crystal  symmetry  system  method  remark  result
RbK3Cd2Bi2  Pm  -  ML-r2SCAN meta-GGA  -  formation energy per atom -0.42 eV/atom
Zr2Ag on Ge(001)  -  -  ML-r2SCAN with HSE06 band edges  this method failed a lab check  Schottky barrier to the conduction band 0.42 eV
(001)-oriented SrIrZn$_4$ surface  Pmma  -  ML-r2SCAN meta-GGA  -  vacuum work function 2.68 eV
YAuSe$_2$  P2/m  -  ML-r2SCAN meta-GGA  -  K$_0$ 41.4 GPa
amorphous S26Sb20Se54  -  -  ML-HSE06 hybrid DFT  a learned potential made the glass  predicted bandgap energy with band tails omitted 1.74 eV
Sr$_6$ZrBr$_5$N$_3$Cl$_2$  R$\bar{3}$  Rb incorporated on the Sr sublattice  an ML model of the study of a defect (r2SCAN+rVV10, against HSE06's band edges, with one trapped carrier's self-interaction removed)  further charges may be stable  ΔH$_f$ of the defect at E$_F$ = E$_{VBM}$ + E$_g$/2 in its most favorable growth limit 1.64 eV
interface of In$_{0.3125}$Ga$_{0.6875}$As$_{0.3125}$Sb$_{0.6875}$ with AlSb$_{0.5}$As$_{0.5}$ (substrate: In$_{0.5}$Ga$_{0.5}$P(001))  -  -  ML-HSE06 + spin-orbit coupling  this method failed a lab check  conduction band offset E$_c$(AlAs$_{0.5}$Sb$_{0.5}$) − E$_c$(In$_{0.3125}$Ga$_{0.6875}$As$_{0.3125}$Sb$_{0.6875}$) 0.07 eV
(0001)-oriented Mo$_2$Fe$_3$Si surface  P6$_3$/mmc  -  ML-RPBE  -  E$_{ads}$(Cl) from RPBE -1.51 eV